Estimates, from a fitted model

For each compound: ML-estimated Debye temperature [K]; ML-estimated Young's modulus E [gigapascals]
BaFe₂Sb₂Se | 240, 80
YV₄Bi₁₂ [Im-3, no. 204] | 160, 61
Cs₃Ba₃In₄Se₉ | 140, 28.8
Na₂Co₉Cu₃Au | 330, 133
LaCu₀.₀₈Fe₀.₉₂AsO₀.₈₅ | 310, 115
Ba8Cu2.98GaGe42.02 | 260, 72
Ba₀.₈₅Ir₄As₁₁.₂₅Sb₀.₇₅ | 300, 175
Yb₃CrS₇ | 280, 85